Output of a DFT surrogate for materials that may not exist

- (20-3)-oriented Na2Sr4(O2)5 surface (C2/m): ML-r²SCAN ionization potential (IP) 4.26 eV
- Ba3NiNb2O9 (P-3m1), (01-11) surface: ML-r²SCAN ionization potential (IP) 4.77 eV
- (10-10)-oriented Na2TaNbTe2Se2 surface (P31m): ML-r2SCAN+rVV10 ionization potential (IP) 4.10 eV
- (201)-oriented Sr2HfO4 surface (Pbam): ML-r²SCAN ionization potential (IP) 4.21 eV
- Dy3Sb5O12 (I-43m), (110) surface: ML-r²SCAN (remark: 4f levels left out) ionization potential (IP) 5.40 eV
- (010)-oriented MgSiAsP surface (Cc): ML-r²SCAN ionization potential (IP) 5.60 eV
- (100)-oriented Ba2Hg(GaO3)2 surface (Aea2): ML-r²SCAN ionization potential (IP) 5.02 eV
- RbTaTeO6 (Imma), (100) surface: ML-r²SCAN ionization potential (IP) 5.44 eV
- (11-20)-oriented LuBi3O6 surface (P63/m): ML-r2SCAN+rVV10 ionization potential (IP) 4.97 eV
- (100)-oriented C9H9N3O4 surface (P-1): ML-r2SCAN+rVV10 ionization potential (IP) 5.74 eV
- Re3I8 (P21/c), (100) surface: ML-r2SCAN+rVV10 ionization potential (IP) 5.93 eV
- (111)-oriented K2GdYO4 surface (P2/m): ML-r2SCAN+rVV10 ionization potential (IP) 3.88 eV
- MgSiN2 (I-42d), (102) surface: ML-r²SCAN ionization potential (IP) 5.13 eV
- (0001)-oriented lanthanum oxyfluoride surface (R-3m): ML-r²SCAN ionization potential (IP) 5.88 eV
- (11-23)-oriented La3BiS3 surface (R3c): ML-r2SCAN+rVV10 ionization potential (IP) 4.01 eV
- (110)-oriented CuCoGaS3 surface (I-42d): ML-r²SCAN ionization potential (IP) 5.63 eV